| formula | symmetry | method | remark | result |
|---|---|---|---|---|
| Zn3Ga4Cu3Ge12 | Imm2 | ML-DFT-r2SCAN | - | volume-normalised absorption cross-section of a small spherical particle in water over 400–700 nm 9.8 μm²/μm³ |
| La6Ni2Pd | P-31m, no. 162 | ML-DFT-r2SCAN | - | second-order elastic constant C33 41 GPa |
| Rb3Li3Ir2O8 | I-42m, no. 121 | ML-DFT-r2SCAN | - | intensity of the strongest infrared line 2740 km/mol |
| Mg3MnSn2O9 | P-1 | ML-r²SCAN+U | - | E_ZPE 73.1 meV atom⁻¹ |
| tetragonal NbP (001)/pyrite-type PtAs2 (100) stack | - | ML-r²SCAN+rVV10 with HSE06 band edges | this method failed a lab check | φBp 0.32 eV |
| ZnAuGa4 | P4/mmm, no. 123 | ML-DFT-r2SCAN | - | density of states at the Fermi energy including spin-orbit interaction 0.284 per eV per atom |
| Ag (001) bonded to CaSnO3 (001) | - | ML-r²SCAN+rVV10 | this method failed a lab check | interfacial work of adhesion (bounded above by 2γ of the metal) 1.03 J/m^2 |
| RaSr2Ge3O9 | P63 | ML-DFT-r2SCAN | - | atomization energy per atom 5.29 eV per atom |
| HfZnP | C2/c | ML-r²SCAN+rVV10 | - | ΔHf (incl. SOC) -0.78 eV per atom |
| BaMgCrF6 | P-31c, no. 163 | ML-r²SCAN+U | - | F_vib including zero-point energy at 100 K 44.0 meV atom⁻¹ |
| YSc2Al4InO12 | R3, no. 146 | ML-DFT-r2SCAN | - | ΘD 729 K |
| PdAgZn4 | Cmmm, no. 65 | ML-DFT-r2SCAN | probably metallic, and in good metals electrons carry most of the heat | amorphous limit of the lattice thermal conductivity 0.722 W/m·K |